Surrogate-model predictions

[ML-predicted r²SCAN+rVV10] monoclinic MoTe2(001) deposited on hexagonal Hf2S(10-12): work of separation W_sep = 1.84 J/m2
[ML-predicted r²SCAN+rVV10] hexagonal Tc(10-11) deposited on rhombohedral RbTbSe2(10-11) (remark: this method failed a lab check: work of separation): work of separation W_sep = 1.34 J/m2
[ML-predicted r²SCAN+rVV10] Pb(111) on WO3(010) (monoclinic tungsten trioxide structure) (remark: this method failed a lab check: a work of adhesion's change between two substrates): work of separation W_sep = 0.47 J/m2
[ML-predicted r²SCAN+rVV10] tetragonal Cu2CdSiTe4(001) deposited on hexagonal GdInO3(10-10): work of separation W_sep = 0.71 J/m2
[ML-predicted r²SCAN+rVV10] rhombohedral Ti5Al2C3(0001) deposited on orthorhombic PtSi(101): work of separation W_sep = 4.4 J/m2
[ML-predicted r²SCAN+rVV10] P42/nmc HfO2(100) on P63/mmc Na3As(0001): work of separation W_sep = 0.77 J/m2
[ML-predicted r²SCAN+rVV10] ScN(001) (rock salt structure)/Sn(100) interface (remark: this method failed its lab check): work of separation W_sep = 0.76 J/m2
[ML-predicted r²SCAN+rVV10] cubic HoHg(111) deposited on trigonal BaZnO2(10-10) (remark: this method failed a lab check: work of separation): work of separation W_sep = 2.88 J/m2
[ML-predicted r²SCAN+rVV10] cubic Sc3InN(110) deposited on cubic InTe(100): work of separation W_sep = 1.91 J/m2
[ML-predicted r²SCAN+rVV10] hexagonal Pm(0001) deposited on hexagonal YCu5(0001): work of separation W_sep = 2.79 J/m2
[ML-predicted r²SCAN+rVV10] cubic YSe(100) deposited on cubic KMgF3(100) (remark: this method failed a lab check: work of separation): work of separation W_sep = 0.51 J/m2
[ML-predicted r²SCAN+rVV10] cubic FeNi3(110) deposited on orthorhombic RuGa2(111) (remark: this method failed a lab check: work of separation): work of separation W_sep = 3.2 J/m2
[ML-predicted r²SCAN+rVV10] cubic AlAs(110) deposited on orthorhombic Sr2Nb2O7(010): work of separation W_sep = 1.23 J/m2
[ML-predicted r²SCAN+rVV10] C-terminated Ti3AlC(111) (antiperovskite structure)/Ba(110) interface (remark: this method has passed no lab check, and failed one on pairs that react): work of separation W_sep = 2.08 J/m2
[ML-predicted r²SCAN+rVV10] tetragonal Mg2NF(001) deposited on cubic Cu2O(110): work of separation W_sep = 1.85 J/m2
[ML-predicted r²SCAN+rVV10] R-3 Mo3Te4(01-12) on Fm-3m Al(111): work of separation W_sep = 0.64 J/m2